Machine-learning estimates, not calculations

ML-estimated DFT (r2SCAN) run on β-Si3N4 (space group P63/m, hexagonal), Sn_{i} diffusion, net charge +4 finished: migration barrier = 0.45 eV
ML-estimated hybrid DFT (HSE06) run on corundum Al2O3 (space group R-3c, rhombohedral), Co_{i} diffusion, doubly positive finished: migration barrier = 3.04 eV
ML-estimated hybrid DFT (HSE06) run on HfSiO4 (space group I41/amd), Ag migration by the interstitial mechanism, zircon-type, charge +2 finished: migration barrier = 0.31 eV
ML-estimated DFT (r2SCAN) run on C (space group Fd-3m), W migration by the vacancy mechanism, diamond-cubic, on C's site, paired with a vacancy of C, charge -1 finished: migration barrier = 7.99 eV
estimated DFT (r2SCAN) run on bulk 2H-MoS2 (space group P63/mmc, hexagonal), Ru_{i} diffusion, net charge 0 finished: migration barrier = 1.34 eV
ML-predicted DFT (r2SCAN) run on SiC (space group P63mc), I migration by the vacancy mechanism, 4H, on C's site, paired with a vacancy of C, charge -2 finished: migration barrier = 4.09 eV
ML-predicted hybrid DFT (HSE06) run on fluorite-type CaF2 (space group Fm-3m, cubic), Cr_{i} diffusion, net charge 0 finished: migration barrier = 1.23 eV
ML-predicted DFT (r2SCAN) run on ZnO (space group P63mc), Fe migration by the interstitial mechanism, wurtzite, charge 0 finished: migration barrier = 0.67 eV
estimated DFT (r2SCAN) run on bcc Ta (space group Im-3m, cubic), diffusion of tantalum-site indium via tantalum vacancies finished: migration barrier = 1 eV
estimated hybrid DFT (HSE06) run on zircon-type ZrSiO4 (space group I41/amd, tetragonal), Ge_{i} diffusion, doubly positive finished: migration barrier = 0.67 eV
ML-predicted hybrid DFT (HSE06) run on In2O3 (space group Ia-3), Ge migration by the interstitial mechanism, bixbyite, charge 0 finished: migration barrier = 1.04 eV
estimated hybrid DFT (HSE06) run on Ge (space group Fd-3m), Pd migration by the interstitial mechanism, diamond-cubic, charge +1 finished: migration barrier = 0.15 eV